# ML estimates for possibly hypothetical materials

When a Nb<sub>4</sub>Ti<sub>2</sub>Hf(01-12) slab in R-3m, rhombohedral is calculated with ML-r2SCAN meta-GGA, the surface energy per unit area is 2.10 J m⁻².
We ran ML-r2SCAN meta-GGA on the (211) surface of ZrCoZn4 in F-43m and found that its surface energy per unit area is 1.61 J m⁻².